# Predictions of a model fitted to DFT for materials that may not exist (not simulated directly)

manganese silicide [P213, cubic] / ML-DFT (r2SCAN) / hydrostatic bulk modulus: 179 GPa
CdS(110) [F-43m] on top of Sc2Te3(001) [Fddd] / ML-r2SCAN+rVV10 with HSE06 band edges / conduction offset (film less substrate): 0.0 eV